Estimates from a network trained on simulations (not first-principles results).

Formula; Symmetry; Case; Method; Remark; IP [eV]
LaGeBO5; P31; (10-10) surface, from the bulk band edges; ML-HSE06; -; 8.11
PtAlTaO6; P4_2nm, #102; (100) surface plane, from the bulk band edges; ML-HSE06; -; 8.72
dysprosium(III) oxide; Pna2_1, #33; (100) surface plane, from the bulk band edges; ML-r2SCAN+U; 4f levels left out; 5.50
Sr7Sc2Se6F8; C2/m, #12; (001) surface plane, from the bulk band edges; ML-r2SCAN; -; 4.73
Tb3NTe3; P21/c; (010) surface, from the bulk band edges; ML-r2SCAN; 4f levels left out; 5.08
HfZrCl8; C2; (21-1) surface, from the bulk band edges; ML-HSE06; -; 8.87
tungsten dinitride; P6_3/mmc, #194; (10-15) surface plane, from the bulk band edges; ML-r2SCAN; -; 5.05
Ba3AlN3; P2_1/c, #14; (10-1) surface plane, from the bulk band edges; ML-HSE06; -; 1.99
RbP3O8; Pc, #7; (010) surface plane, from the bulk band edges; ML-HSE06; -; 9.96
Zn3(AsO4)2; P21/c; (010) surface, from the bulk band edges; ML-r2SCAN; -; 7.71
Ba2BiCoO5; I4/mmm; (103) surface, from the bulk band edges; ML-r2SCAN+rVV10; -; 4.21
C6H8CdN6O6; P2_1/c, #14; (001) surface plane, from the bulk band edges; ML-r2SCAN+rVV10; -; 7.30
KTa2NO4; P2_1/c, #14; (100) surface plane, from the bulk band edges; ML-r2SCAN; -; 3.96
C15H15NO4S; P-1; (110) surface, from the bulk band edges; ML-r2SCAN; -; 5.71
HfO2; P21/c; (001) surface, from the bulk band edges; ML-HSE06; -; 8.46
BaSr2(AsO4)2; R-3m, #166; (01-15) surface plane, from the bulk band edges; ML-r2SCAN; -; 7.11